{"formula": "amorphous W47P14Pd15Bi24", "xc": "ML-r²SCAN", "remark": "a learned potential made the glass", "mass density (ρ) [g/cm^3]": 12.9}
{"formula": "amorphous Cu70Zr30 oxynitride with 39% N", "xc": "ML-r2SCAN+rVV10", "remark": "a learned potential made the glass", "mass density (ρ) [g/cm^3]": 5.6}
{"formula": "glassy Ge46As22Sb20Ag12", "xc": "ML-r2SCAN+rVV10", "remark": "a learned potential made the glass", "mass density (ρ) [g/cm^3]": 6.0}
{"formula": "amorphous Al55B30Ni15 oxide", "xc": "ML-r2SCAN+rVV10", "remark": "a learned potential made the glass", "mass density (ρ) [g/cm^3]": 3.0}
{"formula": "glassy Ge66Se21Sb13", "xc": "ML-r2SCAN+rVV10", "remark": "a learned potential made the glass", "mass density (ρ) [g/cm^3]": 5.2}
{"formula": "glassy Sb51Ge34Se15", "xc": "ML-r2SCAN+rVV10", "remark": "a learned potential made the glass", "mass density (ρ) [g/cm^3]": 5.7}
{"formula": "a-Ti65B35", "xc": "ML-r²SCAN", "remark": "a learned potential made the glass", "mass density (ρ) [g/cm^3]": 4.5}
{"formula": "glassy Sb37Se32Ga25S6", "xc": "ML-r2SCAN+rVV10", "remark": "a learned potential made the glass", "mass density (ρ) [g/cm^3]": 5.3}
{"formula": "a-Ta65Fe29P6", "xc": "ML-r²SCAN", "remark": "a learned potential made the glass", "mass density (ρ) [g/cm^3]": 14.4}
{"formula": "amorphous Ta26Ag6As9Se59", "xc": "ML-r2SCAN+rVV10", "remark": "a learned potential made the glass", "mass density (ρ) [g/cm^3]": 7.2}
{"formula": "glassy La2O3-In2O3-Y2O3 (42 mol% In2O3 and 3 mol% Y2O3, balance La2O3)", "xc": "ML-r2SCAN+rVV10", "remark": "a learned potential made the glass", "mass density (ρ) [g/cm^3]": 6.4}
{"formula": "glassy Ta58Te42", "xc": "ML-r2SCAN+rVV10", "remark": "a learned potential made the glass", "mass density (ρ) [g/cm^3]": 10.7}
{"formula": "amorphous Si90Lu10 oxynitride with 82% N", "xc": "ML-r2SCAN+rVV10", "remark": "a learned potential made the glass", "mass density (ρ) [g/cm^3]": 3.6}
{"formula": "glassy Ge38Te38Zn24", "xc": "ML-r2SCAN+rVV10", "remark": "a learned potential made the glass", "mass density (ρ) [g/cm^3]": 5.4}
{"formula": "glassy W0.3Se0.7", "xc": "ML-r2SCAN+rVV10", "remark": "a learned potential made the glass", "mass density (ρ) [g/cm^3]": 6.8}
{"formula": "glassy Te68Ge13Si10Sn9", "xc": "ML-r2SCAN+rVV10", "remark": "a learned potential made the glass", "mass density (ρ) [g/cm^3]": 5.3}
{"formula": "glassy HfO2-Y2O3-K2O-Ta2O5 (25 mol% Y2O3, 18.9 mol% K2O and 7.6 mol% Ta2O5, balance HfO2)", "xc": "ML-r2SCAN+rVV10", "remark": "a learned potential made the glass", "mass density (ρ) [g/cm^3]": 6.4}
{"formula": "amorphous Bi73Al27 oxynitride with 48% N", "xc": "ML-r2SCAN+rVV10", "remark": "a learned potential made the glass", "mass density (ρ) [g/cm^3]": 7.1}
{"formula": "amorphous Si84P16 oxynitride with 81% N", "xc": "ML-r2SCAN+rVV10", "remark": "a learned potential made the glass", "mass density (ρ) [g/cm^3]": 3.0}
{"formula": "glassy Al2O3-Ta2O5-SrO (24.1 mol% Ta2O5 and 14.8 mol% SrO, balance Al2O3)", "xc": "ML-r2SCAN+rVV10", "remark": "a learned potential made the glass", "mass density (ρ) [g/cm^3]": 5.0}
{"formula": "glassy Se57Ge34S9", "xc": "ML-r2SCAN+rVV10", "remark": "a learned potential made the glass", "mass density (ρ) [g/cm^3]": 4.0}
{"formula": "glassy SiO2-TiO2-Y2O3 (30.9 mol% TiO2 and 10.5 mol% Y2O3, balance SiO2)", "xc": "ML-r2SCAN+rVV10", "remark": "a learned potential made the glass", "mass density (ρ) [g/cm^3]": 3.3}
{"formula": "glassy Te91Ge9", "xc": "ML-r2SCAN+rVV10", "remark": "a learned potential made the glass", "mass density (ρ) [g/cm^3]": 5.6}
{"formula": "a-Co42Fe36B17Mo5", "xc": "ML-r²SCAN", "remark": "a learned potential made the glass", "mass density (ρ) [g/cm^3]": 8.1}